## Ca4TiGaBiC8 (P-3m1)
ML-r2SCAN results
13 component of the elastic stiffness tensor in Voigt notation: 15 GPa

## TiRhCu2 (I4/mmm)
ML-r2SCAN results
13 component of the elastic stiffness tensor in Voigt notation: 159 GPa

## LaZr3Rh4 (R-3m)
ML-r2SCAN results
13 component of the elastic stiffness tensor in Voigt notation: 87 GPa

## BaV2AsO8 (P4/n)
ML-r2SCAN results
13 component of the elastic stiffness tensor in Voigt notation: 30 GPa

## C4H14Br2O6As2Zn2 (P21/c)
ML-r2SCAN+rVV10 results
13 component of the elastic stiffness tensor in Voigt notation: 13 GPa

## Ti5Zn2C3 (R-3m)
ML-r2SCAN results
13 component of the elastic stiffness tensor in Voigt notation: 60 GPa

## Zn2CuNi4Ag8Rh9 (I4/mmm)
ML-r2SCAN results
13 component of the elastic stiffness tensor in Voigt notation: 141 GPa

## Ba3MgMnZn8Rh2 (P-3m1)
ML-r2SCAN results
13 component of the elastic stiffness tensor in Voigt notation: 26 GPa

## Ca2AuAl3 (Cm)
ML-r2SCAN results
13 component of the elastic stiffness tensor in Voigt notation: 35 GPa

## LaNi3In6 (Pmmn)
ML-r2SCAN results
13 component of the elastic stiffness tensor in Voigt notation: 58 GPa

## La3Ag2Co2 (I4mm)
ML-r2SCAN results
13 component of the elastic stiffness tensor in Voigt notation: 42 GPa

## AgCu3 (Pmmm)
ML-r2SCAN results
13 component of the elastic stiffness tensor in Voigt notation: 109 GPa

## Mg2GeS4 (Pnma)
ML-r2SCAN results
13 component of the elastic stiffness tensor in Voigt notation: 34 GPa

## Sr2LaBaSe4 (I4/m)
ML-r2SCAN+rVV10 results
13 component of the elastic stiffness tensor in Voigt notation: 26 GPa

## RuSi15C16 (P3m1)
ML-r2SCAN results
13 component of the elastic stiffness tensor in Voigt notation: 95 GPa

## Y2PCu3 (Fmmm)
ML-r2SCAN results
13 component of the elastic stiffness tensor in Voigt notation: 69 GPa

## AuFe2Al3S12 (P-1)
ML-r2SCAN+U results
13 component of the elastic stiffness tensor in Voigt notation: 28 GPa

## Hf2ZnAl3 (R-3m)
ML-r2SCAN results
13 component of the elastic stiffness tensor in Voigt notation: 64 GPa

## Y4Rh2SnGe4 (C2/m)
ML-r2SCAN results
13 component of the elastic stiffness tensor in Voigt notation: 54 GPa

## GaY2Ag3 (P4/mmm)
ML-r2SCAN results
13 component of the elastic stiffness tensor in Voigt notation: 66 GPa

## C12H14O4S3 (P-1)
ML-r2SCAN+rVV10 results
13 component of the elastic stiffness tensor in Voigt notation: 9 GPa

## Nd2Ca(SO4)2(SeO3)2 (P-1)
ML-r2SCAN results
13 component of the elastic stiffness tensor in Voigt notation: 33 GPa

## AgAu5Se3 (P63/mcm)
ML-r2SCAN+rVV10 results
13 component of the elastic stiffness tensor in Voigt notation: 50 GPa

## Y2Rh4IrB4 (Fmmm)
ML-r2SCAN results
13 component of the elastic stiffness tensor in Voigt notation: 121 GPa

## La2TbZrP4 (P2/m)
ML-r2SCAN results
13 component of the elastic stiffness tensor in Voigt notation: 64 GPa

## ScYIr (Cmcm)
ML-r2SCAN results
13 component of the elastic stiffness tensor in Voigt notation: 73 GPa

## MgTi4Se8 (P63/mmc)
ML-r2SCAN results
13 component of the elastic stiffness tensor in Voigt notation: 19 GPa

## SrMo2O7 (P-1)
ML-r2SCAN results
13 component of the elastic stiffness tensor in Voigt notation: 24 GPa

## HfNi2Pd (P4/mmm)
ML-r2SCAN results
13 component of the elastic stiffness tensor in Voigt notation: 150 GPa

## CrTa2Te6 (P-1)
ML-r2SCAN+rVV10 results
13 component of the elastic stiffness tensor in Voigt notation: 16 GPa

## PtTe6 (R-3)
ML-r2SCAN results
13 component of the elastic stiffness tensor in Voigt notation: 28 GPa

## Np4SeS3 (P63/mmc)
ML-r2SCAN results
13 component of the elastic stiffness tensor in Voigt notation: 65 GPa